Surrogate-model predictions

When I-42d CuInS2(110) on Fm-3m Li2S(110) is calculated with estimated r2SCAN+rVV10, the ideal work of separation is 1.16 J m⁻². When P6/mmm TiB2(0001) on I-42m Zr3GeO8(001) is calculated with estimated r2SCAN+rVV10 (remark: this method failed a lab check: work of separation), the ideal work of separation is 4.58 J m⁻². When thallium(0001) deposited on yttrium fluoride (111) is calculated with estimated r2SCAN+rVV10 (remark: this method failed a lab check: a work of adhesion's change between two substrates), the ideal work of separation is 0.37 J m⁻². We ran estimated r2SCAN+rVV10 on I4/mmm In(101) on P212121 KAs(010) (remark: this method failed a lab check: work of separation) and found that its ideal work of separation is 0.37 J m⁻². We ran estimated r2SCAN+rVV10 on a lanthanum monotelluride (100)/potassium selenide (111) stack (remark: this method failed a lab check: work of separation) and found that its ideal work of separation is 0.33 J m⁻². We ran estimated r2SCAN+rVV10 on a palladium silicide (10$\bar{1}$0)/Ti$_5$Si$_4$(001) stack and found that its ideal work of separation is 3.87 J m⁻². When R-3m KLaO2(0001) on F-43m GaP(111)A is calculated with estimated r2SCAN+rVV10, the ideal work of separation is 0.41 J m⁻². We ran estimated r2SCAN+rVV10 on a LiZn(111)/LaZn(110) stack and found that its ideal work of separation is 1.43 J m⁻². When a strontium hydride (011)/Ba$_2$BiSbO$_6$(11$\bar{2}$0) stack is calculated with estimated r2SCAN+rVV10, the ideal work of separation is 1.58 J m⁻². We ran estimated r2SCAN+rVV10 on a ScNi$_2$(110)/niobium(110) stack and found that its ideal work of separation is 4.27 J m⁻². We ran estimated r2SCAN+rVV10 on a silver(100)/cubic lead titanate (100) stack (remark: this method failed a lab check: work of separation) and found that its ideal work of separation is 1.06 J m⁻². We ran estimated r2SCAN+rVV10 on a MgAu(111)/CaIn$_2$P$_2$(0001) stack (remark: this method failed a lab check: work of separation) and found that its ideal work of separation is 1.82 J m⁻². When a hexagonal silicon nitride (0001)/Ba$_2$NF(0001) stack is calculated with estimated r2SCAN+rVV10, the ideal work of separation is 2 J m⁻². When a strontium(10$\bar{1}$1)/titanium(0001) stack is calculated with estimated r2SCAN+rVV10, the ideal work of separation is 1.76 J m⁻². We ran estimated r2SCAN+rVV10 on lead(001) deposited on diamond-structured carbon(110) (remark: this method failed its lab check) and found that its ideal work of separation is 1.84 J m⁻². When a dinickel silicide (100)/niobium tetratelluride (110) stack is calculated with estimated r2SCAN+rVV10, the ideal work of separation is 1.74 J m⁻². We ran estimated r2SCAN+rVV10 on Cmcm TiSi2(010) on Pm-3m LaPd3(110) and found that its ideal work of separation is 3.4 J m⁻². When a MgCu$_2$(110)/bcc tungsten(110) stack is calculated with estimated r2SCAN+rVV10, the ideal work of separation is 3.82 J m⁻². We ran estimated r2SCAN+rVV10 on an aluminum(110)/indium niobate (010) stack (remark: this method failed a lab check: work of separation) and found that its ideal work of separation is 1.73 J m⁻². When a BiTi$_8$O$_7$(010)/YCo$_5$(10$\bar{1}$0) stack is calculated with estimated r2SCAN+rVV10, the ideal work of separation is 2.75 J m⁻². We ran estimated r2SCAN+rVV10 on a CoPt(100)/tungsten mononitride (10$\bar{1}$0) stack and found that its ideal work of separation is 2.8 J m⁻². When a Nb$_3$B$_4$(001)/potassium tetrachloroplatinate (001) stack is calculated with estimated r2SCAN+rVV10 (remark: this method failed a lab check: work of separation), the ideal work of separation is 1.62 J m⁻². We ran estimated r2SCAN+rVV10 on a strontium tungstate (001)/osmium diphosphide (101) stack and found that its ideal work of separation is 0.53 J m⁻². When a rhodium(111)/potassium peroxide (110) stack is calculated with estimated r2SCAN+rVV10 (remark: this method failed a lab check: work of separation), the ideal work of separation is 1.07 J m⁻². We ran estimated r2SCAN+rVV10 on a TaIr$_3$(100)/rubidium germanium iodide (100) stack (remark: this method failed a lab check: work of separation) and found that its ideal work of separation is 1.72 J m⁻². We ran estimated r2SCAN+rVV10 on Rh(111) on SiC(11−20) (4H structure) (remark: this method failed its lab check) and found that its ideal work of separation is 3.84 J m⁻². We ran estimated r2SCAN+rVV10 on P21/m MoTe2(001) on R-3m Sb2Te2Se(0001) (remark: this method failed a lab check: work of separation) and found that its ideal work of separation is 0.28 J m⁻². We ran estimated r2SCAN+rVV10 on iridium(111) deposited on hafnium carbide (001) (remark: this method has passed no lab check, and failed one on pairs that react) and found that its ideal work of separation is 3.65 J m⁻². When Fm-3m Rh(110) on Cc Cu2SnS3(010) is calculated with estimated r2SCAN+rVV10 (remark: this method failed a lab check: work of separation), the ideal work of separation is 3.08 J m⁻². When a lanthanum yttrium oxide (110)/calcium hydride (001) stack is calculated with estimated r2SCAN+rVV10, the ideal work of separation is 1.19 J m⁻². When a nickel subsulfide (10$\bar{1}$1)/BaMoO$_3$(100) stack is calculated with estimated r2SCAN+rVV10, the ideal work of separation is 1.67 J m⁻². We ran estimated r2SCAN+rVV10 on a cubic carbon(100)/OsAl$_2$(001) stack and found that its ideal work of separation is 2.84 J m⁻².